Estimates, from a fitted model

Columns: ML-estimated fundamental gap [eV]; ML-estimated bulk modulus [gigapascals]; ML-estimated highest zone-center phonon frequency [cm⁻¹]
CsY<sub>0.05</sub>As<sub>0.95</sub>Se<sub>2</sub> = 1.70 14.2 277
BaTeMo<sub>1.7</sub>W<sub>0.3</sub>O<sub>9</sub> = 3.08 54 1000
KHg<sub>0.9</sub>Zn<sub>0.1</sub>As (#194) = 0.20 31.0 200
B<sub>3</sub>Cd<sub>3</sub>CoP<sub>6</sub> = 1.30 94 766
Pm-3m Li9S2.51N1.49 = 2.91 47.3 599
Mg<sub>0.32</sub>Mn<sub>0.68</sub>SiN<sub>2</sub> = 3.72 185 972
I-42d CuPbSeS = 0.81 56 299
BiBr<sub>2</sub>La<sub>3</sub>Se<sub>5</sub> = 1.42 44.8 204
Ba3Bi2SnS8 = 1.31 43.1 346
La<sub>0.9</sub>Ce<sub>0.1</sub>H<sub>3</sub> = 1.73 65 1622
Rb2AgBr3 = 3.91 17.1 131
I-4 SrCd2GeSe4 = 1.82 42.5 221
Zn0.35Cd2.65P2 = 0.79 65 307
C<sub>2</sub>N<sub>2</sub>NiO<sub>2</sub> = 3.43 37.9 2447
NbTeH<sub>6</sub>C<sub>2</sub>F<sub>5</sub> = 2.56 13.2 2958
FeNb<sub>2</sub>O<sub>5</sub>P = 0.95 148 800